ML-r2SCAN predicts that CoP3 in Im-3 has an E_form of -0.50 eV/atom.